The numbers that follow are not calculations or measurements: all are machine-learned estimates of what the specified method would give. Some random noise has been added.

The ML-HSE06 number for the binding energy E_b (neutral defects, positive if bound) of the (O_S–Ruᵢ) defect complex in zinc blende ZnS (F4̄3m) is about 1.2 eV.
Result for Be replacing B paired with the Ru interstitial in hexagonal boron nitride, ML-HSE06 level, binding energy (positive if they attract) (between neutral defects): 4.7 eV.
The binding energy Eb (neutral pair from neutral constituents, positive means attraction) that ML-HSE06 assigns to the vacancy-selenium pair (v(In)–Se(As)) in CuAu-type In0.5Ga0.5As (alloy in an ordered configuration) is about 1.3 eV.
At the ML-HSE06 level, the association energy for neutral pair from neutral constituents (positive if bound) for a Se vacancy next to a Sn substitutional on Zn in SeZn is 2.5 eV.
Modelling As on O's site next to interstitial Cr in MgO (Fm-3m) with ML-HSE06, one finds that the association energy (positive if bound) for neutral pair from neutral constituents is about 5.67 eV.
For a system consisting of interstitial Nb complexed with a N interstitial in h-BN (P6_3/mmc, No. 194), the ML-HSE06 binding energy (positive if they attract) (between neutral defects) is 4.04 eV.
The ML-HSE06 prediction for the binding energy for neutral pair from neutral constituents (isolated defects minus complex) of the As_{Sr}-Na_{i} associate in antiferrodistortive strontium titanium trioxide is 2.2 eV.
